Values estimated by a neural network for materials that may not exist (not calculations)

[ML-r²SCAN+U+rVV10] CuCo2Cl6 (P-4, #81): effective mass of holes = 6.6 m0
[an ML model of a dielectric-dependent hybrid+SOC] PbZr0.75Ti0.25O3–BiAl0.25Sc0.75O3 heterointerface on a (001) LaInO3 substrate (remark: this method failed a lab check): valence band lineup (PbZr0.75Ti0.25O3 measured from BiAl0.25Sc0.75O3) = 0.16 eV
[ML-r²SCAN+rVV10] GdPSe3S (P-1, #2): E_form = -1.02 eV/atom
[ML-r²SCAN with HSE06 band edges] Ca2MgO3 (P-3m1, #164), Li(Ca) (remark: further charges may be stable): charge-state transition level (0/1-) referenced to the VBM = 1.01 eV
[ML-r²SCAN+rVV10] tungsten(110) bonded to V-terminated trivanadium silicide (111) (remark: this method failed a lab check): ideal work of separation (W_sep) = 4.94 J m⁻²
[ML-RPBE] Mg3Al7(510) surface (C2/m, #12): H adsorption energy (RPBE) = 0.00 eV
[ML-DFT (r2SCAN)] KLi2YP2 (P-3m1, #164) (remark: without LO-TO splitting): maximum zone-center phonon frequency (no LO-TO splitting) = 408 1/cm
[ML-r²SCAN+rVV10 with HSE06 band edges] tetragonal cadmium tin arsenide (110) with a monoclinic niobium diantimonide (20-1) overlayer (remark: this method failed a lab check): ΦBn = -0.24 eV
[ML-DFT (r2SCAN)] CdPb7O8 (I4/mcm, #140): estimated electronic band gap = 1.72 eV
[ML-r²SCAN with hybrid band edges] amorphous Mg2Sc2O5 deposited on monolayer tungsten diselenide (remark: a learned potential made the glass; this method failed a lab check): electron tunneling barrier = 2.44 eV
[ML-HSE06+SOC] In0.6875Al0.3125As0.5625P0.4375–gallium antimonide heterointerface on a (001) InAs substrate (remark: this method failed a lab check): valence band lineup (In0.6875Al0.3125As0.5625P0.4375 measured from GaSb) = -0.76 eV
[ML-DFT (r2SCAN)] RuW/amorphous alumina (remark: a learned potential made the glass): unrelaxed Wad = 2.03 J m⁻²
[ML-DFT (r2SCAN)] Sr6RhS2F9 (R-3, #148) (remark: without LO-TO splitting): maximum zone-center phonon frequency (no LO-TO splitting) = 404 1/cm
[ML-DFT (r2SCAN)] PH4CsBr2 (I4_1/amd, #141): me* = 0.46 m0
[ML-DFT (r2SCAN)] CsPaO3 (Pm-3m): effective mass of holes = 1.05 m0
[ML-DFT (r2SCAN)] Li2Mg2HfO5(100) surface (C2/m, #12): surface energy = 0.88 J m⁻²